Surrogate-model predictions

I4/mcm Ta2B(101) on Cmcm SnSe(111) by estimated r2SCAN+rVV10 (remark: this method failed a lab check: work of separation) => W_sep 2.9 J/m^2
film of trigonal Nd2O2S(0001) on cubic Li2S(111) by estimated r2SCAN+rVV10 => W_sep 1.3 J/m^2
Fd-3m TiW(100) [bcc (100)] on Fd-3m YNi2(100) by estimated r2SCAN+rVV10 => W_sep 3.9 J/m^2
film of cubic BaSe(100) on cubic Na2Se(110) by estimated r2SCAN+rVV10 => W_sep 0.6 J/m^2
film of tetragonal Nb3B2(111) on cubic Cu3Au(111) by estimated r2SCAN+rVV10 => W_sep 3.7 J/m^2
Ta-terminated Ta2B(001)/Tl(0001) interface by estimated r2SCAN+rVV10 (remark: this method has passed no lab check, and failed one on pairs that react) => W_sep 2.1 J/m^2
TiAl-terminated Ti3AlN(111)/Os(0001) interface by estimated r2SCAN+rVV10 (remark: this method has passed no lab check, and failed one on pairs that react) => W_sep 5.8 J/m^2
R-3m CdCl2(0001) on P-3m1 CaI2(0001) by estimated r2SCAN+rVV10 => W_sep 0.2 J/m^2
film of rhombohedral Ba3V2O8(01-12) on orthorhombic Sb2S3(100) by estimated r2SCAN+rVV10 => W_sep 0.4 J/m^2
film of trigonal Sb2Te(0001) on orthorhombic CoGe2(201) by estimated r2SCAN+rVV10 => W_sep 1 J/m^2
R-3c Zr3O(10-11) on Pm-3m HfIr3(100) by estimated r2SCAN+rVV10 => W_sep 5.6 J/m^2
Fd-3m YRh2(100) on Pnma GdAlO3(001) by estimated r2SCAN+rVV10 (remark: this method failed a lab check: work of separation) => W_sep 2 J/m^2